1. MnAs2Cu in P4/mmm, tetragonal: ML-r²SCAN ε_2^inter(1.25 eV) 29.6
2. RhSbTe4 in P2/m, monoclinic: ML-r2SCAN+rVV10 ε_2^inter(1.25 eV) 30.4
3. CoPt2 in P4/mmm: ML-r²SCAN ε_2^inter(1.25 eV) 40.0
4. PtSc2Pd6 in P6/mmm, hexagonal: ML-r²SCAN ε_2^inter(1.25 eV) 24.7
5. Ti5Zr4Pd in P4/mmm, tetragonal: ML-r²SCAN ε_2^inter(1.25 eV) 38.1
6. Gd4RhTe3 in Cmmm, orthorhombic: ML-r²SCAN ε_2^inter(1.25 eV) 7.9
7. Ba2Au6Al3 in P-62m, hexagonal: ML-r²SCAN ε_2^inter(1.25 eV) 28.8
8. Zr3VTe8 in R-3m: ML-r2SCAN+rVV10 ε_2^inter(1.25 eV) 12.8
9. CaCd2Sn in P-6m2: ML-r²SCAN ε_2^inter(1.25 eV) 33.1
10. AgTe2 in P-3m1, trigonal: ML-r2SCAN+rVV10 ε_2^inter(1.25 eV) 29.9
11. Zr2In5Pt5 in C2/m, monoclinic: ML-r²SCAN ε_2^inter(1.25 eV) 30.8
12. Ca2Sn2Bi2S in I4/mmm, tetragonal: ML-r2SCAN+rVV10 ε_2^inter(1.25 eV) 24.6
13. Ca2Ni6P5 in I4/mmm, tetragonal: ML-r²SCAN ε_2^inter(1.25 eV) 15.1
14. GeV2Ga2 in C2/m, monoclinic: ML-r²SCAN ε_2^inter(1.25 eV) 29.0
15. Ti4PdPt in P4/mmm, tetragonal: ML-r²SCAN ε_2^inter(1.25 eV) 34.6
16. Ca3Mg6PaOs2Pt6 in R-3, rhombohedral: ML-r²SCAN ε_2^inter(1.25 eV) 33.5